Note: every value here is a machine-learned estimate of the named method's result; none was calculated or measured. Some random noise has been added.

In the ML-estimated hybrid DFT (HSE06) description of the Sn<sub>Si</sub>-Hf<sub>i</sub> complex in Si-I, the pair binding energy (neutral pair from neutral constituents, > 0 is attractive) is about 0.33 eV.
Checked the ML-estimated r2SCAN+rVV10 interfacial work of separation (both surfaces relaxed, impurity retained by the one that binds it more strongly) for the Al(111)/B-terminated TaB2(0001) stack with an amount of N equivalent to 0.33 ML between the layers (remark: this method has passed no lab check, and failed one on pairs that react) and got 1.5 J/m².
For a system consisting of Ga$_\text{Ge}$-Au$_\text{Si}$ in zinc-blende SiGe (alloy in an ordered configuration), the ML-estimated hybrid DFT (HSE06) binding energy for neutral defects (isolated defects minus complex) is about 0.62 eV.
The interfacial segregation energy that ML-estimated DFT (r2SCAN) assigns to one Zn atom in an interstitial position at the amorphous Zr0.2Ti0.8O2/Ge(100) interface (remark: an idealized interface; a learned potential made the glass) is -2.76 eV.
